Machine-learning estimates, not calculations

{"compound": "wurtzite GaN", "space_group": "P63mc", "system": "vacancy left by a missing N atom adjacent to the Si_N substitutional defect", "method": "ML-predicted HSE06", "remark": "shallow levels aren't counted", "+3/+2 thermodynamic level (from VBM) [eV]": 0.11}
{"compound": "alpha-Al2O3", "system": "B on the Al site paired with a vacant O site", "method": "estimated HSE06", "pair binding energy (B_Al(+1) + v_O(+2) → B_Al–v_O(+3)) [eV]": 0.77}